# A fitted model's guesses for possibly hypothetical materials (not calculations)

According to ML-r2SCAN+rVV10 with HSE06 band edges, I4/mcm CoSn2(100) on Pmn21 Cu2HgSiS4(010) (remark: this method failed a lab check) has a φ_Bn of 0.46 eV.
At the ML-DFT-r2SCAN level, a (110)-oriented surface of YZr₃C₄ (Cmmm) shows a work function of 3.04 eV.
According to ML-DFT-r2SCAN, BSbO₄ (P1̄) has an optical dielectric constant calculated with r2SCAN of 3.54.
At the ML-r2SCAN+rVV10 level, Cu₂AsS₃ (P222₁) shows an enthalpy of formation of -0.22 eV/atom.
At the ML-r2SCAN+rVV10 level, a (0001)-oriented surface of Rb₃Te₂ (R3̄m) shows a γ_surf of 0.19 J m-2.
At the ML-DFT-r2SCAN level, a (010)-oriented surface of CaTi₂AsN (Cmcm) shows a work function of 2.61 eV.
At the ML-r2SCAN with HSE06 band edges level, a CuAl/GaN(0001̄) Schottky contact (remark: this method failed a lab check) shows a φ_Bn of 0.79 eV.
At the ML-DFT-r2SCAN level, Sr3Sb2NbO9 (I4/mmm) shows a B_0 of 136 GPa.
At the ML-DFT-HSE06 level, SnGeS₄O₁₂ (Pca2₁) shows an optical permittivity ε_opt of 2.90.
At the ML-r2SCAN+rVV10 level, amorphous Fe64Mg36 oxynitride with 20% N (remark: a learned potential made the glass) shows a ΔE_form of -1.90 eV/atom.
According to ML-r2SCAN+rVV10, a-Y₂O₃-HfO₂ (molar ratio 83.5:16.5) (remark: a learned potential made the glass) has a mass per unit volume of 5.53 g/cm^3.
According to ML-r2SCAN+rVV10, a-Si₀.₈₂Sn₀.₁₈O₁.₁₃N₀.₅₈ (remark: a learned potential made the glass) has an elastic modulus of 118 GPa.